{"compound": "orthorhombic P4 Sr3 Y2", "space_group": "Cmcm", "method": "ML-r²SCAN shifted to the HSE06 gap", "refractive index at 589 nm": 3.40}
{"compound": "triclinic C18H18AuFe6NaO2S6", "space_group": "P-1", "method": "ML-r²SCAN+rVV10 shifted to the HSE06 gap", "refractive index at 589 nm": 2.31}
{"compound": "monoclinic Bi1 K1 S1 Se1", "space_group": "P2_1", "method": "ML-r²SCAN shifted to the HSE06 gap + spin-orbit coupling", "refractive index at 589 nm": 3.69}
{"compound": "monoclinic I4 Mg4 Si1", "space_group": "C2/m", "method": "ML-r²SCAN+rVV10 shifted to the HSE06 gap", "refractive index at 589 nm": 2.57}
{"compound": "SrYAl3O7", "space_group": "P21", "method": "ML-r²SCAN shifted to the HSE06 gap", "refractive index at 589 nm": 1.72}
{"compound": "triclinic Al1 F8 Li1 Sn2", "space_group": "P-1", "method": "ML-r²SCAN shifted to the HSE06 gap", "refractive index at 589 nm": 1.71}
{"compound": "monoclinic Be7 S4 Se10 Zn7", "space_group": "Cc", "method": "ML-r²SCAN shifted to the HSE06 gap", "refractive index at 589 nm": 2.46}
{"compound": "orthorhombic Br4 Fe1 Rb1", "space_group": "Pnma", "method": "ML-r²SCAN+U+rVV10 shifted to the HSE06 gap", "refractive index at 589 nm": 1.94}
{"compound": "monoclinic Ca1 Lu1 O6 Ru1 Sr1", "space_group": "Pc", "method": "ML-r²SCAN shifted to the HSE06 gap", "refractive index at 589 nm": 2.40}
{"compound": "Sr3CuPtSe6", "space_group": "C2/c", "method": "ML-r²SCAN shifted to the HSE06 gap", "refractive index at 589 nm": 2.73}
{"compound": "Sr2Ir3O8", "space_group": "C2/m", "method": "ML-r²SCAN shifted to the HSE06 gap", "refractive index at 589 nm": 1.95}
{"compound": "Ba3Mn3(AsO4)4", "space_group": "P21/c", "method": "ML-r²SCAN+U shifted to the HSE06 gap", "refractive index at 589 nm": 1.79}